At the ML-DFT (r2SCAN) level, ScAl7N8 [Cm] shows a bulk modulus of 201 GPa.
At the ML-DFT (r2SCAN) level, AlCuP2Pt10 [Pbam] shows an energy of formation of -0.43 eV per atom.
According to ML-DFT-PBEsol, Ni6ZnSn [P-6m2] has a resistivity at 300 K of 18.8 μΩ cm.
According to ML-r2SCAN+U and HSE06, Cs3Fe2F9 [P63/mmc] has an electronic permittivity of 2.25.
According to ML-DFT (r2SCAN), lithium nitridotungstate (Li6WN4) [P42/nmc] has a static permittivity of 9.2.
According to ML-r2SCAN with HSE06 band edges, an interstitial hydrogen atom (H(i)) in Bi6HfO8(PO4)2 [C2] (in the growth that favours it most) (remark: further charges may be stable) has a formation energy with Fermi level in mid gap of 0.28 eV.
At the ML-DFT (LDA) level, a DyPt4As3(110) slab [P4/mmm] shows a surface energy of 0.72 J/m².
According to ML-DFT (r2SCAN), Mg2Ag7Zn2 [Imm2] has a plasma frequency of 6.83 eV.
At the ML-r2SCAN with HSE06 band edges level, Pd2B on Si(110), with segregated Al (remark: this method failed a lab check) shows an electron barrier of 0.58 eV.
According to ML-r2SCAN+rVV10, Pb (001) bonded to Ta-terminated CuAl2-structured Ta2B (001) (remark: this method failed a lab check) has a work of separation of 2.45 J/m².
According to ML-r2SCAN+rVV10 with HSE06 band edges, a Nb3B4 (001) [Immm]/SrCaSn (001) [Pnma] stack (remark: this method failed a lab check) has an electron barrier of 0.36 eV.
At the ML-r2SCANh level, LiSr2B(CN2)4 [Pban] shows a static permittivity of 8.1.
According to ML-r2SCAN+rVV10, the Ag (110)/1L GaSe contact has a unrelaxed work of separation of 0.53 J/m².
At the ML-DD-RSH-CAM level, an interstitial hydrogen atom (H(i)) in Mg2TeO4 [C2/c] (remark: further charges may be stable) shows a transition level above valence band (+1/0) of 3.65 eV.
At the ML-HSE06 + spin-orbit coupling level, the In0.0625Al0.8125Ga0.125P/AlAs1−xPx (x = 0.1875) heterojunction grown on GaP(110) (remark: this method failed a lab check) shows a hole barrier from the first layer into the second of -0.49 eV.
At the ML-DFT (r2SCAN) level, ZrNiAu [I4mm] shows a plasma frequency of 4.26 eV.
At the ML-DFT-PBEsol level, a Ca5Sm2Rh(101) slab [P21/m] shows a surface energy of 0.56 J/m².
At the ML-r2SCAN+rVV10 level, amorphous Al0.83Sr0.17O0.69N0.48 (remark: a learned potential made the glass) shows a density of 3.38 g/cm³.
At the ML-DFT (r2SCAN) level, Fr3CsZn2Sn2 [P-1] shows an estimated band gap of 0.51 eV.
According to ML-r2SCAN on a learned potential's paths, oxygen vacancy hopping in orthorhombic potassium metaaluminate (ion charge: -2, path: the easiest) has a migration barrier of 0.74 eV.
According to ML-DFT (r2SCAN), Cs12Mo2Cl9O5 [P-62m] has an estimated band gap of 0.68 eV.
At the ML-DFT (r2SCAN) level, a single scandium impurity atom in columbium (Nb) shows a heat of solution from its element of 0.56 eV.
At the ML-hybrid DFT (HSE06) level, Ti2NiOF8 [Cm] shows an estimated band gap of 4.52 eV.
According to ML-hybrid DFT (HSE06), oxygen replacing antimony (OSb) in Al2SbAs [P-4m2] (remark: further charges may be stable) has a transition level above valence band (0/-1) of 0.40 eV.